The numbers that follow are not calculations or measurements: all are machine-learned estimates of what the specified method would give. Some random noise has been added.

The film-substrate work of separation (including relaxation, with the impurity remaining on the surface where it is more stable) obtained with estimated r2SCAN+rVV10 for a film of Sb(0001) on LaPO4(010) (monazite structure) with an amount of S equivalent to 2.00 ML at the interface (remark: this method failed a lab check: a work of adhesion's change between two substrates) is 0.3 J/m2.
According to estimated r2SCAN+rVV10, the work of separation after relaxation for the TiN(001)/BaO-ended BaTiO3(001) (cubic perovskite structure) interface with Zr at an areal density of 13.9 nm^-2 (remark: this method failed a lab check: a work of adhesion's change between two substrates) equals 1.07 J/m².
For PtCoO2(01-12) (delafossite structure) coated with Rh(111), with Si at an areal density of 7.2 nm^-2 at the boundary (remark: this method has passed no lab check, and failed one on pairs that react), we find the estimated r2SCAN+rVV10 relaxed work of separation (impurity left on the energetically preferred surface) to be about 2.6 J/m2.
Within estimated r2SCAN, the relaxed separation work (lower of the values for leaving the impurity on the film or on the substrate) for the Ta(110)/rock salt-type TiN(110) stack with 1.2e15 B atoms per square centimetre between the layers (remark: not checked against measurements) comes to about 3.7 J/m².
For the interface between W(110) and CrB-type NbB(010) containing B at a dose of 1.1e15 cm^-2 (remark: not checked against measurements), the relaxed adhesion energy (work per area to split the interface, minimized over which surface keeps the impurity) expected from estimated r2SCAN is 5.5 J/m2.
We consider Ru(0001) on La2SiO5(-101) (X1 oxyorthosilicate structure) with a sheet density of 1.1e15 Mg atoms per cm² trapped beneath the film (remark: this method failed a lab check: a work of adhesion's change between two substrates), for which the estimated r2SCAN+rVV10 interfacial work of separation is 1.28 J/m2.
We report the estimated r2SCAN work of separation for Ru(0001) deposited over C impurities at 7.7e14 cm⁻² on ε-TaN-type TaN(11-20) (remark: not checked against measurements) as about 1.90 J/m².
In estimated r2SCAN+rVV10, the work of separation (relaxed separated slabs minus the joined interface, per unit area, with the impurity on its preferred side) associated with the Au(111)-on-TiSi2(010) (C49 structure) interface carrying 7.2 Si atoms per square nanometre (remark: this method has passed no lab check, and failed one on pairs that react) is 2.0 J/m2.
Q: What is the estimated r2SCAN+rVV10 impurity-modified work of separation for the Ta(110)/MgO(001) (rock salt structure) interface after the addition of C at a coverage of 0.56 ML (remark: this method failed a lab check: a work of adhesion's change between two substrates)? A: 1.13 J/m2.
We report the estimated r2SCAN interfacial work of separation for the CuAu(101)/C49-type TiSi2(010) stack with H at 0.55 monolayer coverage between the layers (remark: not checked against measurements) as 1.19 J/m2.
